Estimates, from a fitted model

# ML-estimated formation energy [eV/atom]
Nd2Sn2S7, -1.40
GdCo0.98Ni0.02O2.968, -2.59
AlTlCoHO4, -1.81
Ti2C, -0.76
Na3NbS4, -1.27
Gd5C3, -0.43
Al4Co2N, -0.61
Mg2In, -0.13